This document contains no calculations or measurements, only machine-learned estimates of what each named method would give. Some random noise has been added.

For Os(0001) bonded to MnP-type NiGe(111) with 4.1e14 S atoms per square centimetre in between (remark: not checked against measurements), the work of separation at the ML-estimated r2SCAN level of theory is 0.7 J/m².
For Ta(110) deposited over 4.4 B atoms per square nanometre on bixbyite-type Sc2O3(110) (remark: this method failed a lab check: a work of adhesion's change between two substrates), the ML-estimated r2SCAN+rVV10 interfacial work of separation is 1.9 J/m².
Within ML-estimated r2SCAN, the relaxed separation energy per unit area for the interface between Al(001) and C49-type HfSi2(111) containing an amount of N equivalent to 1/3 ML (remark: not checked against measurements) comes to 1.6 J/m2.
Note that the ML-estimated r2SCAN+rVV10 relaxed work of separation (cost per unit area of detaching the film, with the impurity on the more favourable face) for the interface between Ag(001) and tugarinovite-type WO2(111) containing a sheet density of 1.8e14 O atoms per cm² (remark: this method has passed no lab check, and failed one on pairs that react) is about 1.1 J/m².
For reference, the ML-estimated r2SCAN relaxed work of separation (impurity left on the energetically preferred surface) for Sb(0001) deposited over Ti at 2.7 atoms per nm² on TiSi(210) (FeB structure) (remark: not checked against measurements) is 1.2 J/m².
As for In(101) on ZnO(10-10) (wurtzite structure) with an amount of B equivalent to 0.83 ML where the two meet (remark: this method failed a lab check: a work of adhesion's change between two substrates), the interfacial work of separation (both surfaces relaxed, impurity retained by the one that binds it more strongly) with ML-estimated r2SCAN+rVV10 comes out at 1.32 J/m2.
For α-cristobalite-type SiO2(001) coated with TiN(001), with O at a coverage of 1/3 ML at the boundary (remark: not checked against measurements), ML-estimated r2SCAN gives the work of separation (relaxed, with the impurity staying on whichever surface gives the lower energy) as 1.80 J/m2.
Going by ML-estimated r2SCAN+rVV10, the relaxed work of adhesion for CuZn(110) on Co2Si-type Ni2Si(210) with B at a dose of 5.6e14 cm^-2 between them (remark: this method has passed no lab check, and failed one on pairs that react) should be 2.9 J/m².
Our ML-estimated r2SCAN+rVV10 estimate of the separation energy per unit area (after relaxation, impurity kept on the side that minimizes the energy) for the Sb(0001)/Al2O3(0001) (corundum structure) interface after the addition of a sheet density of 1.0e15 F atoms per cm² (remark: this method failed a lab check: a work of adhesion's change between two substrates) is about 1.66 J/m2.
